## glassy silicon-antimony-tellurium (29 at.% Si, 3 at.% Sb and 68 at.% Te)
ML-r2SCAN+rVV10 results
remark: a learned potential made the glass
Young modulus: 17 GPa

## melt-quenched amorphous cobalt-zinc-phosphorus (70 at.% Co, 6 at.% Zn and 24 at.% P)
ML-r²SCAN results
remark: a learned potential made the glass; the modulus is about 15% above a fully relaxed glass's
Young modulus: 163 GPa